These calculated values have been blurred a little, so none is exact.

If you need the energy of vacancy formation for V<sub>Mo</sub>-mediated Ag<sub>Mo</sub> diffusion in Mo (Im-3m, #229, bcc), approximate DFT (r2SCAN) gives about 3.11 eV.
Within the approximate hybrid DFT (HSE06) approximation, the pair binding energy (positive if bound) for (La<sub>Zr</sub>-V<sub>O</sub>)<sup>×</sup> from La<sub>Zr</sub>′ + V<sub>O</sub><sup>•</sup> for the vacancy-La pair (V<sub>O</sub>–La<sub>Zr</sub>) in ordered Hf<sub>0.5</sub>Zr<sub>0.5</sub>O<sub>2</sub> (Pc, #7, an ordered alloy) takes the value 0.63 eV.
If approximate DFT (r2SCAN) is used for crystalline W3HfN4 on amorphous ZrO2 (remark: a learned potential made the glass), the resulting unrelaxed work of adhesion is 1.5 J m⁻².
If approximate r2SCAN+rVV10 with HSE06 band edges is used for SrMg2Sb2(0001) [P-3m1] with a BaNiO3(10-10) [P63/mmc] overlayer, the resulting conduction-band offset (BaNiO<sub>3</sub> minus SrMg<sub>2</sub>Sb<sub>2</sub>) is about -0.72 eV.
Modelling H_i at the Si<sub>0.5</sub>Ge<sub>0.5</sub>/Si(001) heterointerface (1.69×10¹⁴ per cm²) (remark: the alloy is an ordered stand-in) with approximate DFT (r2SCAN), one finds that the energy of segregation from the silicon interior to the interface is about 0.06 eV.
The conduction-band offset (Si minus Si<sub>0.3125</sub>Ge<sub>0.6875</sub>) that approximate HSE06+SOC assigns to Si0.3125Ge0.6875/Si on Si0.5Ge0.5(001) is -0.63 eV.
In approximate DFT (r2SCAN), the energy of segregation from the silicon interior to the interface associated with substitutional Zn on Ge or Si sites at the Si<sub>0.75</sub>Ge<sub>0.25</sub>/Si(001) interface (1.69×10¹⁴ per cm²) (remark: the alloy is an ordered stand-in) is -0.24 eV.
Method: approximate hybrid DFT (HSE06); property: pair binding energy (positive if bound) for neutral defects; structure: the Si-Al pair (Si<sub>i</sub>–Al<sub>Si</sub>) in diamond cubic Si (Fd-3m, #227) (remark: Al_Si–Si_i(+1) has rearranged away from the named sites); value: 1.71 eV.
Note on C on O's site next to Ga on Si's site in α-quartz SiO2 (P3221) (remark: C_O–Ga_Si can rearrange into a lower defect): pair binding energy (positive if bound) for neutral defects with approximate hybrid DFT (HSE06) is 3.30 eV.
Approximate r2SCAN (VASP, relaxed, spin orbit: False) ΔE<sub>seg</sub> (bulk reference) for In for Si in plane 4 (site 4, with 4 Si as neighbours) at a contact of amorphous Ni0.50Si0.50 on Si, sample 3: 0.02 eV.
The approximate hybrid DFT (HSE06) number for the E(Ga site, 1st atomic layer of GaN) − E(main interface site) of Sn in place of Ga or In at the interface of In0.25Ga0.75N on GaN(0001) (2.85×10¹⁴ per cm²) is about 0.0 eV.
Approximate DFT (r2SCAN) puts the E<sub>bind</sub> of the vacancy-impurity complex (attractive if > 0) for V<sub>Ru</sub>-mediated Co<sub>Ru</sub> diffusion in Ru (P6<sub>3</sub>/mmc, #194, hcp) at about 0.1 eV.
The approximate r2SCAN+rVV10 with HSE06 band edges valence-band offset (WSe<sub>2</sub> minus WSSe) for a bilayer with WSSe on top of WSe<sub>2</sub> (remark: this method failed a lab check: barrier for holes) is about -0.5 eV.
According to approximate r2SCAN+rVV10, the interface separation energy for hexagonal V<sub>2</sub>AlC (0001) on orthorhombic Y<sub>3</sub>TaO<sub>7</sub> (110) (remark: this method failed a lab check: work of separation) equals 2.1 J m⁻².
Our approximate DFT (r2SCAN) estimate of the energy of segregation from the silicon interior to the interface for interstitial Li at the Ge/Si(001) interface (0.84×10¹⁴ per cm²) is -0.11 eV.
In this work, the conduction-band offset (ZnWO<sub>4</sub> minus InBO<sub>3</sub>) for rhombohedral InBO<sub>3</sub> (10-14) with a monoclinic ZnWO<sub>4</sub> (110) overlayer at the approximate r2SCAN+rVV10 with HSE06 band edges level is about 0.38 eV.
